A fitted model's guesses for known or invented materials (not first-principles results)

Immm Ti3B4(001) on P63/mmc LiO(11-20); ML-r²SCAN+rVV10 with HSE06 band edges (remark: this method failed a lab check); electron barrier: 1.3 eV
Fm-3m Pt(110) on F-43m CuI(100), fit 2; ML-r²SCAN+rVV10 with HSE06 band edges (remark: this method failed a lab check); electron barrier: 2.1 eV
Ti5Al2C3(0001) [R-3m] on an InSe(0001) [P-6m2] substrate; ML-r²SCAN+rVV10 with HSE06 band edges (remark: this method failed a lab check); electron barrier: 0.7 eV
Ag3Sn(001) [Pmmn] on a Bi2Se3(0001) [R-3m] substrate; ML-r²SCAN+rVV10 with HSE06 band edges (remark: this method failed a lab check); electron barrier: -0.9 eV
Pd3Sn(110) [Pm-3m] on an InN(10-10) [P63mc] substrate; ML-r²SCAN+rVV10 with HSE06 band edges (remark: this method failed a lab check); electron barrier: -0.5 eV
Co(10-11) [P63/mmc] on a Ba3V2O8(0001) [R-3m] substrate; ML-r²SCAN+rVV10 with HSE06 band edges (remark: this method failed a lab check); electron barrier: 1.3 eV
Nb2AlC(10-10) [P63/mmc] on a GaSb(111)A [F-43m] substrate, lattice match 3; ML-r²SCAN+rVV10 with HSE06 band edges (remark: this method failed a lab check); electron barrier: 0.5 eV
P63/mmc Co(0001) on P63/mmc MoS2(0001); ML-r²SCAN+rVV10 with HSE06 band edges (remark: this method failed a lab check); electron barrier: 0.6 eV
TaAs(001) [I41md] on a SnWO4(100) [Pnna] substrate, lattice match 2; ML-r²SCAN+rVV10 with HSE06 band edges (remark: this method failed a lab check); electron barrier: 0.2 eV
P63/mmc NiSb(10-11) on Ia-3 Mg3P2(110); ML-r²SCAN+rVV10 with HSE06 band edges (remark: this method failed a lab check); electron barrier: 0.7 eV
P-3m1 TiTe2(0001) on P63mc AlN(11-20), fit 4; ML-r²SCAN+rVV10 with HSE06 band edges (remark: this method failed a lab check); electron barrier: 3.9 eV
Pt5Se4(001) [P21/c] on a CsICl2(01-12) [R-3m] substrate, lattice match 3; ML-r²SCAN+rVV10 with HSE06 band edges (remark: this method failed a lab check); electron barrier: 1.6 eV
Ta2AlC(0001) [P63/mmc] on a PtO2(010) [Pnnm] substrate; ML-r²SCAN+rVV10 with HSE06 band edges (remark: this method failed a lab check); electron barrier: 1.0 eV
Zr(10-11) [P63/mmc] on a Mg3P2O8(011) [P21/c] substrate; ML-r²SCAN+rVV10 with HSE06 band edges (remark: this method failed a lab check); electron barrier: 2.1 eV
Y3Ge4(001) [Cmcm] on a Li2AgSb(110) [F-43m] substrate; ML-r²SCAN+rVV10 with HSE06 band edges (remark: this method failed a lab check); electron barrier: 0.9 eV
SrAg5(0001) [P6/mmm] on an Ag3PS4(010) [Pmn21] substrate; ML-r²SCAN+rVV10 with HSE06 band edges (remark: this method failed a lab check); electron barrier: 0.9 eV
Ti(0001) [P63/mmc] on a Se(10-10) [P3121] substrate; ML-r²SCAN+rVV10 with HSE06 band edges (remark: this method failed a lab check); electron barrier: 1.1 eV
I4/mmm TiAl3(101) on I-42d AgGaS2(103); ML-r²SCAN+rVV10 with HSE06 band edges (remark: this method failed a lab check); electron barrier: 0.7 eV
Mo3Si(110) [Pm-3n] on an AgInTe2(001) [I-42d] substrate; ML-r²SCAN+rVV10 with HSE06 band edges (remark: this method failed a lab check); electron barrier: 0.4 eV
HfTe2(0001) [P-3m1] on a BN(0001) [P63/mmc] substrate, lattice match 2; ML-r²SCAN+rVV10 with HSE06 band edges (remark: this method failed a lab check); electron barrier: 3.6 eV
HfTe3(001) [P21/m] on a MgS(100) [Fm-3m] substrate; ML-r²SCAN+rVV10 with HSE06 band edges (remark: this method failed a lab check); electron barrier: 3.0 eV
I4/mcm TiSb2(110) on Cmcm Gd3NbO7(010); ML-r²SCAN+rVV10 with HSE06 band edges (remark: this method failed a lab check; 4f levels left out); electron barrier: 1.1 eV
Co2MnSn(111) [Fm-3m] on a MgO(100) [Fm-3m] substrate; ML-r²SCAN+rVV10 with HSE06 band edges (remark: this method failed a lab check); electron barrier: 2.7 eV
Pm-3m TmTl(110) on P212121 BeO2H2(001), fit 3; ML-r²SCAN+rVV10 with HSE06 band edges (remark: this method failed a lab check; 4f levels left out); electron barrier: 1.7 eV
Fm-3m CoSi2(111) on P63/mmc BaAgSb(10-10); ML-r²SCAN+rVV10 with HSE06 band edges (remark: this method failed a lab check); electron barrier: 0.6 eV
YSe(100) [Fm-3m] on a Cu2SiSe3(010) [Cc] substrate; ML-r²SCAN+rVV10 with HSE06 band edges (remark: this method failed a lab check); electron barrier: 0.5 eV
Fm-3m Au(110) on Fm-3m SrTe(100); ML-r²SCAN+rVV10 with HSE06 band edges (remark: this method failed a lab check); electron barrier: 0.9 eV
Ti2C(100) [Fd-3m] on an InSb(100) [F-43m] substrate; ML-r²SCAN+rVV10 with HSE06 band edges (remark: this method failed a lab check); electron barrier: -0.2 eV
LaPd3(110) [Pm-3m] on a CuAlS2(101) [I-42d] substrate; ML-r²SCAN+rVV10 with HSE06 band edges (remark: this method failed a lab check); electron barrier: 1.8 eV
P4/nmm TaMoN(001) on Fm-3m BaO(100); ML-r²SCAN+rVV10 with HSE06 band edges (remark: this method failed a lab check); electron barrier: 0.0 eV
Cu(111) [Fm-3m] on a KNiF3(100) [Pm-3m] substrate; ML-r²SCAN+rVV10 with HSE06 band edges (remark: this method failed a lab check); electron barrier: 3.0 eV
TiSi2(001) [Cmcm] on a NiF2(100) [P42/mnm] substrate; ML-r²SCAN+rVV10 with HSE06 band edges (remark: this method failed a lab check); electron barrier: 2.4 eV